All results below come from a machine-learned surrogate that estimates what the named method would give; none is a calculation or measurement. Some random noise has been added.

For Sn(100) in contact with Hf-ended SrHfO3(101) across an interface containing N at 3.0 atoms per nm² (remark: this method failed a lab check: a work of adhesion's change between two substrates), the film-substrate work of separation (including relaxation, with the impurity remaining on the surface where it is more stable) at the ML-r²SCAN+rVV10 level of theory is 0.78 J m-2.
The ML-r²SCAN number for the segregation energy (dopant energy at the best interface site minus that inside the semiconductor) of substitutional Ge placed at the Er-on-Si(110) interface (remark: an idealized interface) is -0.47 eV.
The incremental interstitial binding energy that ML-HSE06 assigns to the complex formed when a single Sc interstitial joins a dopant-vacancy complex of composition S3V in silicon (remark: all defects neutral) is 2.6 eV.
If ML-r²SCAN+rVV10 is used for the Ag(111)-on-IrO2(110) interface carrying 12.2 atoms of S per square nanometre (remark: this method has passed no lab check, and failed one on pairs that react), the resulting work of separation is 0.7 J m-2.
As for Sn(100) in contact with rock salt-structured TaN(001) across an interface containing S at 0.80 monolayer coverage (remark: not checked against measurements), the work of separation (relaxed separated slabs minus the joined interface, per unit area, with the impurity on its preferred side) with ML-r²SCAN comes out at 0.4 J m-2.
At the ML-HSE06 level, the association energy (neutral pair from neutral constituents, energy released on pairing) for a vacancy of Be next to Pt on Be's site in wurtzite BeO (P63mc) is about 8.4 eV.
The table lists the ML-HSE06 binding energy of the complex (neutral pair from neutral constituents, positive if bound) for Ni on Si's site next to interstitial H in zinc-blende SiGe (F-43m, an ordered alloy) as 1.9 eV.
The interfacial work of separation for the Pt(001)/RuO2(110) interface after the addition of Mn impurities at 9.2e14 cm⁻² (remark: this method has passed no lab check, and failed one on pairs that react), according to ML-r²SCAN+rVV10, is 3.81 J m-2.
Density functional theory with ML-r²SCAN puts the work of separation for the Ru(0001)/MoO3(100) junction incorporating 12.2 S atoms per square nanometre (remark: not checked against measurements) at 0.2 J m-2.
Turning to Sb on a host lattice site sitting between the Mg film and the Si(100) surface (remark: an idealized interface), the ML-r²SCAN dopant segregation energy (positive if the dopant prefers the semiconductor interior to every interface site) amounts to about -0.8 eV.
ML-HSE06 | a cluster of one S and three Ga substituted next to a vacancy in diamond cubic Si (Fd-3m) | overall cluster binding energy (all species neutral, positive when more stable than the fully separated parts) | about 6.80 eV
We report the ML-HSE06 binding energy Eb for neutral defects (isolated defects minus complex) for a pair made of a substitutional Pt impurity at the B site and a Cu interstitial defect in cubic boron arsenide (F-43m) as 1.1 eV.
In this work, the binding energy Eb for neutral pair from neutral constituents (positive if bound) for the complex formed by beryllium substituting for silicon and nickel at an interstitial site in zincblende Si0.5Ge0.5 (F-43m, alloy in an ordered configuration) at the ML-HSE06 level is 1.8 eV.
Within ML-HSE06, the E_bind (positive means attraction) for neutral pair from neutral constituents for a vacancy–Pd defect pair (V_Zr–Pd_Hf) in monoclinic ordered Hf₀.₅Zr₀.₅O₂ (Pc, long-range-ordered alloy) comes to 0.3 eV.
According to ML-r²SCAN, the film-substrate work of separation (including relaxation, with the impurity remaining on the surface where it is more stable) for a layer of Rh(111) on a substrate of SrHfO3(001) with 10.6 atoms/nm² of B sandwiched between them (remark: not checked against measurements) equals 2.3 J m-2.
ML-HSE06 puts the binding energy (positive if they attract) (between neutral defects) for a defect pair of Na incorporated on the Ti sublattice and Pt at an interstitial site (Na_Ti–Ptᵢ) in tetragonal SrTiO₃ at 4.5 eV.
For the interface segregation energy (lowest-energy interface site minus semiconductor bulk site) for Zr at an interstitial site at the boundary between Si(111) and a film of HfRh3 (remark: an idealized interface), the ML-r²SCAN value is -3.32 eV.
In the ML-r²SCAN description of interstitial Ta at the buried interface of Al0.6Nd0.4O1.5-covered Si(100) (remark: an idealized interface; a learned potential made the glass), the best-site segregation energy is about 0.0 eV.
